Machine-learning estimates.

Task: estimate the ML-r2SCAN+U result for CeAl2PuO6 [C2].
Answer: CB1–CB2 separation within the CBM spin channel 0.1 eV

Task: estimate the ML-r2SCAN shifted to the HSE06 gap + SOC result for LiMgZnInO<sub>4</sub> [I-4m2, no. 119].
Answer: refractive index perpendicular to the c axis at 589 nm 1.9

Q: What does ML-r2SCAN give for Sr2YBiO6 [P212121]?
A: The constant-volume specific heat capacity at 298 K is 0.37 J g⁻¹ K⁻¹.

Task: estimate the ML-r2SCAN shifted to the HSE06 gap + SOC result for Na6MnI8 [P6/mmm].
Answer: direct-transition absorption onset at α = 10 × 10⁴ cm⁻¹ 4.9 eV